ML-PBEsol predicts that Y4Ga5GePt7 in P2/m has a predicted bandgap energy of 0.00 eV.